compound	theory	remark	result
bilayer SbNi2S3	ML-r²SCAN+rVV10	this method failed a lab check	work of separation W_sep 0.480 J m-2
amorphous 52La2O3·48Ta2O5	ML-r²SCAN+rVV10	a learned potential made the glass	Young's modulus E 85 GPa